# Learned estimates of DFT results for real and hypothetical materials

Pt2TiO6 (space group Cmmm, orthorhombic) by ML-HSE -> predicted electronic band gap 1.4 eV
La3Au3As4 (space group I-43d, cubic) by ML-HSE -> predicted electronic band gap 1.1 eV
Zn2Ge2SbAs3 (space group C2, monoclinic) by ML-HSE -> predicted electronic band gap 0.7 eV
Cd2GaO2N (space group R3m, rhombohedral) by ML-HSE -> predicted electronic band gap 1.0 eV